Machine-learning estimates, not calculations

{"formula": "P-Ti₃AlC(110) with a cubic LaNi₂(110) overlayer", "xc": "estimated r²SCAN+rVV10", "work of separation W_sep [J/m2]": 3.83}